Machine-learning estimates, not calculations

Formula & Method & Work of separation [J m-2] \\
\hline
P4/nmm lanthanum copper oxyselenide (100) covered by Pm-3m rubidium calcium fluoride (110) & ML-predicted r2SCAN+rVV10 & 0.9 \\
Fm-3m lanthanum monoselenide (100) covered by Pm-3m TbHg(111) & ML-predicted r2SCAN+rVV10 & 1.4 \\
P2/c yttrium tantalate (010) covered by Ibam Ba2ZnSb2(110) & ML-predicted r2SCAN+rVV10 & 0.5 \\
I4/mcm Zr2Ni(211) covered by P6_3/mmc hafnium(10-10) & ML-predicted r2SCAN+rVV10 & 3.9 \\